| Formula | Space group | Method | Reflectivity (633 nm) [%] |
|---|---|---|---|
| tetragonal NbTi4N4 | I4/m | ML-r²SCAN | 65 |
| monoclinic Bi2Fe2Au3 | C2/m | ML-r²SCAN | 62 |
| orthorhombic Zn5Cu6Sb | Immm | ML-r²SCAN | 70 |
| monoclinic Rh3PdMg2Dy4 | C2/m | ML-r²SCAN | 53 |
| orthorhombic CoPd5Fe | Cmce | ML-r²SCAN | 67 |
| monoclinic NiCr3As4 | Pm | ML-r²SCAN | 48 |
| BaCaRuO4 | I4mm | ML-r²SCAN | 16 |
| Te4MgZn2Ga | R-3m | ML-r²SCAN | 29 |
| Y2Au6Sn3 | R-3c | ML-r²SCAN | 63 |
| monoclinic NbTa6B2 | C2/m | ML-r²SCAN | 55 |
| trigonal PdNi2Sb6 | P-31m | ML-r²SCAN | 67 |
| CaGa2Pt6Rh3 | P6322 | ML-r²SCAN | 63 |